Within ML-r2SCAN+rVV10, SrAgScSe3 in Pnma is found to have an electron band mass of 0.99 mₑ.
TaCr on amorphous SiO2 was studied in ML-r2SCAN (remark: a learned potential made the glass), where its unrelaxed interfacial separation energy per unit area equals 2.21 J/m2.
Within ML-r2SCAN, AgNb4S8 in P63/mmc is found to have a bulk elastic modulus of 54 GPa.
single-layer WSe2/CuZn (110) was studied in ML-r2SCAN+rVV10, where its unrelaxed separation energy per unit area equals 0.56 J/m2.
Within ML-r2SCAN with HSE06 band edges, S vacancy in RbAg2NbS4 in I222 (remark: further charges may be stable) is found to have an acceptor ionization energy (0/−) of 1.61 eV.
the AgTaO3/SrHf0.5Ti0.5O3 heterojunction, coherently strained to (001)-oriented LaAl0.75Ga0.25O3 was studied in an ML model of a dielectric-dependent hybrid+SOC (remark: this method failed a lab check), where its barrier height for holes going from AgTaO3 to SrHf0.5Ti0.5O3 equals 0.99 eV.
Within ML-r2SCAN, the Ta2NbIr (221) surface in P42/mmc is found to have a specific surface energy of 3.02 J/m2.
Within ML-r2SCAN, S and C on each other's sites in CdH24C32S6N10 in P1 (charge: 0) is found to have an energy required to interchange two atoms on nearby lattice sites of 1.04 eV.
Within ML-r2SCAN+rVV10 with HSE06 band edges, tetragonal Cu2ZnGeSe4 (001) covered by orthorhombic Ni2Si (100) (remark: this method failed a lab check) is found to have an electron barrier height of 0.16 eV.
Cr3O4 in I41/amd was studied in ML-r2SCAN, where its predicted band gap equals 0.76 eV.
Within ML-r2SCAN, the Li4MgMn3Bi4 (010) surface in Pc is found to have an IP of 3.91 eV.
titanium containing dissolved palladium at 500 kelvin was studied in ML-r2SCAN, where its segregation free energy at grain boundaries (ΔF_seg) equals -0.33 eV.
Within ML-r2SCAN+rVV10, C12H18BaN8O10 in C2 is found to have a predicted band gap of 3.78 eV.
Within ML-r2SCAN, amorphous Hf64Mg18Al18 oxide (remark: a learned potential made the glass) is found to have a static dielectric constant ε0 of 16.3.
VIr on InP(110) was studied in ML-r2SCAN, where its areal energy density of the interface equals 0.93 J/m2.
La as a dilute alloying solute in Re in P63/mmc was studied in ML-r2SCAN, where its solution energy E_sol (elemental solute reference) equals 4.64 eV.